A fitted model's guesses for materials that may not exist (not calculations).

(01-11) Al1 Si2 surface (P-3m1) / an ML model of the study of adsorption in HSE06 (starting from r²SCAN's structures) / ΔE_ads(CH₃) at the HSE06 level: 0.05 eV
(001) Ag2 Ba3 Ge3 Li4 Te12 surface (I4/m) / ML-r²SCAN / r2SCAN E_ad(CH₃): 1.04 eV
(110) C2 Ni9 surface (Cmcm) / an ML model of the study of adsorption in HSE06 (starting from r²SCAN's structures) / ΔE_ads(CO) at the HSE06 level: -2.04 eV
(0001) holmium(III) selenide surface (R-3c) / an ML model of the study of adsorption in HSE06+D4 (starting from r²SCAN's structures) / E_ads of CO (HSE06+D4): -0.32 eV
(11-22) Al21 C7 Hf35 In5 Si2 surface (P6₃/mcm) / ML-RPBE / RPBE adsorption energy of H: -1.01 eV
PrTh3As4 (Cmmm), (021) surface / an ML model of the study of adsorption in HSE06+D4 (starting from r²SCAN's structures) / E_ads of OH (HSE06+D4): -1.62 eV
MgIrBi (F-43m), (110) surface / ML-RPBE / RPBE E_ad(CO): -1.70 eV
(001) In1 Zn1 Zr1 surface (Cmmm) / ML-RPBE / RPBE E_ad(CH₃): 0.63 eV
SrAl2Te2S2 (Pc), (11-3) surface / an ML model of the study of adsorption in HSE06 (starting from r²SCAN+rVV10's structures) / DFT-HSE06 adsorption energy of atomic oxygen: 0.28 eV
Nb2ReN3 (P-62m), (10-10) surface / ML-RPBE / RPBE adsorption energy of O: -1.43 eV
(001) As1 Ga1 Si1 surface (P4₂/nmc) / ML-r²SCAN / r2SCAN E_ad(CO): -0.37 eV
(113) Ge4 Hf1 Sc1 surface (Amm2) / ML-r²SCAN / r²SCAN ΔE_ads(S): -2.00 eV
(010) O4 Th1 Zr1 surface (P2/c) / ML-r²SCAN / r²SCAN ΔE_ads(H): 1.28 eV
BaNdBO4 (P212121), (011) surface / an ML model of the study of adsorption in HSE06+D4 (starting from r²SCAN's structures) / adsorption energy ΔE_F calculated with HSE06+D4: 0.33 eV
PdSbAs (P213), (110) surface / ML-RPBE / RPBE adsorption energy of H: 0.06 eV
Nb4SbTe (P4mm), (111) surface / ML-r²SCAN / r²SCAN ΔE_ads(H): -0.88 eV
(10-10) Mn2 N1 Sn1 surface (P6₃/mmc) / an ML model of the study of adsorption in HSE06+D4 (starting from r²SCAN+rVV10's structures) / adsorption energy ΔE_H calculated with HSE06+D4: -0.17 eV
(20-1) Ni8 Rh3 surface (C2/m) / ML-RPBE / RPBE E_ad(OH): -0.01 eV
(201) Ge1 Nb2 Os2 Pt1 Y2 surface (P2) / ML-r²SCAN / r²SCAN ΔE_ads(N): -2.16 eV
(120) Bi3 Mn13 surface (Pmm2) / ML-RPBE / RPBE adsorption energy of H: -0.47 eV
(110) Hf7 Mg1 O22 Ra7 surface (P-1) / an ML model of the study of adsorption in HSE06 (starting from r²SCAN's structures) / DFT-HSE06 adsorption energy of atomic fluorine: 0.21 eV
(001) Bi1 Pd5 Se2 surface (I4/mmm) / ML-r²SCAN / r2SCAN E_ad(OOH): 4.80 eV
BaSr2Ca6S9 (Pc), (011) surface / an ML model of the study of adsorption in HSE06+D4 (starting from r²SCAN's structures) / adsorption energy ΔE_F calculated with HSE06+D4: 0.27 eV
(100) Ag2 S1 Sn1 Te2 surface (Cmc2₁) / ML-r²SCAN / r²SCAN ΔE_ads(H): 0.68 eV
(30-31) In1 O2 Ti3 surface (P6₃/mmc) / an ML model of the study of adsorption in HSE06+D4 (starting from r²SCAN's structures) / adsorption energy ΔE_Cl calculated with HSE06+D4: -2.52 eV
GaTi3N4 (P-6m2), (10-10) surface / an ML model of the study of adsorption in HSE06 (starting from r²SCAN's structures) / ΔE_ads(CO) at the HSE06 level: -1.03 eV
UCoB4 (Pbam), (110) surface / ML-BEEF-vdW, on RPBE's structures / energy of adsorption E_ad of chlorine at the BEEF-vdW level: -1.89 eV
(103) Ge1 In2 Te1 surface (I-42d) / ML-r²SCAN / r²SCAN ΔE_ads(H): 0.09 eV
(100) zirconium monosilicide surface (Pbcm) / an ML model of the study of adsorption in HSE06 (starting from r²SCAN's structures) / DFT-HSE06 adsorption energy of atomic hydrogen: -0.36 eV
(011) Hf1 Pd3 Pt4 surface (Immm) / ML-RPBE / RPBE adsorption energy of H: -0.43 eV
(10-11) copper monosulfide surface (P3m1) / ML-r²SCAN / r2SCAN E_ad(COOH): -0.59 eV
(122) B2 Cr1 Mo1 surface (Amm2) / ML-RPBE / RPBE adsorption energy of H: -0.50 eV